formula  space group  functional  remark  highest zone-center phonon frequency [cm-1]
Zn5Sn3VN9  P21  ML-DFT-r2SCAN  without LO-TO splitting  761
Ba2Sr4Li2Te11Pb4  P3  ML-r2SCAN+rVV10  without LO-TO splitting  271
Ba3V2Ga7  I4/mmm  ML-PBEsol+U  without LO-TO splitting  255
HfZrAlCoO7  Pmma  ML-DFT-r2SCAN  without LO-TO splitting  802